Estimates, from a fitted model

For each compound: ML-estimated formation enthalpy [eV/atom]; ML-estimated bulk modulus [GPa]
Hg₂Pr₆Te₁₁ is -1.39, 52
ScNaPCl₉ is -1.58, 11
orthorhombic CdSrCl₄ [Pbcn] is -2.07, 31
Ta3Si is -0.35, 210
Co₆.₄Mo₆.₆ is -0.03, 250
Na2TbH5 is -0.44, 36
In₂Mn₃ is -0.03, 74
La₃Si₅ is -0.75, 76
PbCl₃ is -0.99, 21
Mo₃.₂₄Pt₀.₇₆ is -0.08, 290
TbS₃ is -1.56, 57
SSiO₄ is -2.08, 26
Ga₂Dy₃ is -0.62, 62
Mg4Ce5 [Pnma] is -0.11, 30
Se₂SnH₄O₁₀ is -1.06, 30
CaB₄ is -0.44, 150
S₀.₉Te₀.₁ is -0.02, 11
CrOI is -1.49, 30
Rb₂GeH₆ is -0.15, 13
RhLuLa₂S₆ is -1.90, 90
InBa is -0.51, 24
AuS is -0.04, 35
Sn₂Fe₂Na₈K₄O₁₃ is -1.81, 65
Cs₃AsS₄ is -1.10, 16
RuBrN is -0.10, 61
Zr₀.₉Ta₀.₁N₀.₅₆ is -1.50, 190
GdO is -3.13, 150
Ag₉CdCsTe₆ is -0.30, 39
Ba₀.₉K₀.₁O₂ is -2.11, 68
Ga₂Ce₃ is -0.56, 46
CdP [Pbca] is -0.17, 66
Mn3O [C2/c] is -0.83, 120